Crystal	Space group	System	Method	Remark	Result
Zn$_{3}$Ge$_{2}$O$_{7}$	C222$_{1}$	(011) face	ML-r2SCAN meta-GGA	-	VBM depth below vacuum 7.32 eV
Ca$_{2}$Fe$_{2}$O$_{5}$ (dicalcium ferrite)	Pbcm	-	ML-r2SCAN+U and HSE06	-	static k value 18.4
amorphous Si$_{0.8}$La$_{0.2}$O$_{1.9}$/Si gate stack	-	-	ML-r2SCAN with hybrid band edges	a learned potential made the glass; this method failed a lab check	conduction band offset (CBO, Si$_{0.8}$La$_{0.2}$O$_{1.9}$ relative to Si) 2.67 eV
Pa-3 SrN2O6(111) on F-43m InP(100), fit 2	-	-	ML-r2SCAN+rVV10 with HSE06 band edges	-	valence band discontinuity ΔE$_{v}$ (positive if higher in SrN$_{2}$O$_{6}$) -4.56 eV